# Surrogate-model predictions (not first-principles results)

Task: estimate the ML-r²SCAN+rVV10 on a learned potential's paths result for Se vacancy diffusion in cadmium selenide [F-43m] (path: the easiest).
Answer: migration energy ΔEm 1.14 eV